ML-r2SCAN+rVV10 predicts that CuPd(110) on TiSi2(010) (C49 structure) (remark: this method failed a lab check) has an ideal work of separation (W_sep) of 3.67 J/m2.